melt-quenched amorphous Ge24Se59Te17 / ML-r²SCAN+D3 (remark: a learned potential made the glass) / estimated band gap (tail states excluded): 1.52 eV
amorphous As30Sb9Se61 / ML-r²SCAN+D3 (remark: a learned potential made the glass) / estimated band gap (tail states excluded): 1.61 eV
melt-quenched amorphous Si11Te89 / ML-HSE06 (remark: a learned potential made the glass) / estimated band gap (tail states excluded): 1.28 eV
amorphous As72La21Y7 oxynitride with 31% N / ML-r²SCAN (remark: a learned potential made the glass) / estimated band gap including tail states: 2.69 eV
melt-quenched amorphous As23Ge6S7Se64 / ML-r²SCAN+D3 (remark: a learned potential made the glass) / estimated band gap (tail states excluded): 1.73 eV
amorphous Sb23Ge26S51 / ML-r²SCAN+D3 (remark: a learned potential made the glass) / estimated band gap (tail states excluded): 1.59 eV
melt-quenched amorphous As7S74Sb8Se11 / ML-r²SCAN+D3 (remark: a learned potential made the glass) / estimated band gap (tail states excluded): 1.84 eV
melt-quenched amorphous Se76Si24 / ML-HSE06 (remark: a learned potential made the glass) / estimated band gap (tail states excluded): 2.71 eV
amorphous Ti58Ge42 oxynitride with 36% N / ML-HSE06 (remark: a learned potential made the glass) / estimated band gap including tail states: 2.97 eV
melt-quenched amorphous S55Se26Ta11Tl8 / ML-HSE06 (remark: a learned potential made the glass) / estimated band gap (tail states excluded): 2.06 eV
melt-quenched amorphous Si0.42Al0.37Mg0.21O1.605 / ML-r²SCAN (remark: a learned potential made the glass) / estimated band gap including tail states: 4.30 eV
melt-quenched amorphous Al0.59Si0.28Sc0.13O1.64 / ML-r²SCAN (remark: a learned potential made the glass) / estimated band gap including tail states: 4.32 eV
melt-quenched amorphous Si0.43Ta0.31Sr0.16Ti0.1OxNy (N/(N+O) = 0.23) / ML-HSE06 (remark: a learned potential made the glass) / estimated band gap including tail states: 3.55 eV
melt-quenched amorphous As17S8Se52Si23 / ML-HSE06 (remark: a learned potential made the glass) / estimated band gap (tail states excluded): 2.70 eV
melt-quenched amorphous Si0.71Sr0.29OxNy (N/(N+O) = 0.14) / ML-r²SCAN (remark: a learned potential made the glass) / estimated band gap including tail states: 3.62 eV
amorphous Ti61Si39 oxynitride with 13% N / ML-HSE06 (remark: a learned potential made the glass) / estimated band gap including tail states: 3.33 eV